According to ML-r2SCAN+rVV10 with HSE06 band edges, a hexagonal tungsten diselenide (0001)/rhombohedral RbHoSe₂(0001) junction (remark: 4f levels left out) has a valence-band offset (WSe₂ minus RbHoSe₂) of -1.02 eV.

According to ML-r2SCAN, from the Fermi surface, Cu₄LaSi₂ [P4₂/mnm] has a mean plasma frequency of 3.99 eV.

According to ML-r2SCAN and r2SCAN+rVV10, Cd₃TlK₃Fr₆S₉ [P1̄] has a clamped-ion dielectric permittivity ε(∞) of 4.01.

At the ML-r2SCAN+rVV10 level, the (130) surface of Ca5Bi2S2 [Cmc21] shows an ionisation energy of 3.59 eV.

At the ML-r2SCAN+rVV10 with HSE06 band edges level, Cmc21 ZrGeTe4(010) on P21/c Ag2SiS3(001) shows a valence-band offset (ZrGeTe₄ minus Ag₂SiS₃) of 0.99 eV.

At the ML-DFT (PBEsol) level, Ta3Si [P42/n] shows a resistivity ρ at 300 K of 142 uOhm cm.

According to ML-r2SCAN with HSE06 band edges, O on S's site in In2PoS2 [I41md] (in the growth that favours it most) (remark: further charges may be stable) has a defect formation energy with EF halfway between the VBM and CBM of 0.70 eV.

At the ML-DFT (r2SCAN) level, the (100) surface of CrFeHg5 [Cmcm] shows a surface formation energy of 0.49 J m-2.